{"formula": "Ca₆Be₃Zn₃Se₄S₈", "sg": "Cmcm, No. 63", "xc": "ML-DFT-r2SCAN", "c-axis hole effective mass [m_e]": 1.7}
{"formula": "KPSeS2", "sg": "Immm", "xc": "ML-r2SCAN+rVV10", "c-axis hole effective mass [m_e]": 1.6}
{"formula": "TlCu₂AsS₄", "sg": "I4̄2m, No. 121", "xc": "ML-DFT-r2SCAN", "c-axis hole effective mass [m_e]": 1.4}
{"formula": "Rb₃NaAg₄SeS₃", "sg": "Pbam, No. 55", "xc": "ML-r2SCAN+rVV10", "c-axis hole effective mass [m_e]": 1.8}